Estimates, from a fitted model

For each compound: ML-estimated φ [electron volts]; ML-estimated atomic volume [Å³]
Ca₃Co₆Si₃Ni₃Mo₂ = 3.78 14.84
LaFe = 2.75 24.0
LaTl2Pd = 3.61 24.0
BaSr₅Te₆ = 3.84 37.6
hexagonal YCo₃C₃ (P6₃mc, no. 186) = 3.92 10.77
SrNb₂FeB₈ = 3.53 9.78
Er₀.₉La₀.₁ = 3.14 31.0
K6MnO4 = 2.39 20.2
Te₂Pd₃ = 4.88 19.78
Zr₀.₉₅Nb₀.₀₅C₀.₉₁ = 3.85 13.27
LaGe₂.₆₃₇Si₃.₂₂₃ = 4.13 20.5
CeOs2 = 3.09 18.58
CrCu₂ = 4.49 12.49
CuCdO2 (R-3m) = 5.46 12.01
Sc₂B₅ = 4.04 9.93
bismuth antimonide = 4.47 33.1
cubic Zr₀.₅Ta₀.₅C₀.₉₉ (Fm3̄m, no. 225) = 3.64 11.78
HgH6C4O8 = 5.13 10.62
Fe₀.₇Al₀.₃ = 4.27 12.31
Pb0.9Si0.1 = 3.96 30.2
PbCoSeF = 4.42 18.20
HoSe₂ = 4.75 22.4
PrFeS3 = 4.53 19.94
Li3Ti3PO10 = 5.15 10.57
In9Ag3Ge8Te2Se21 = 5.16 26.0
SrP6 = 4.25 22.2
CaH₅GeBr₃N₂ = 4.70 17.41
S₀.₉O₀.₁ = 5.10 24.6
BaMgSeF = 3.27 22.6
Cs8Ta6S19 = 3.98 30.6
CuAs0.8Sb0.2S2 = 5.02 19.70
Sr₃Sm₂Si₃O₁₂ = 4.07 13.31